Estimates from a network trained on simulations for materials that may not exist (not simulated directly):

When the (112) surface of Ba2Pd2Ag (Immm) is calculated with ML-r²SCAN, the work function is 2.51 eV.
When the (0001) surface of Ta$_4$Co$_7$Ag$_2$Ir (#146) is calculated with ML-r²SCAN, the work function is 4.43 eV.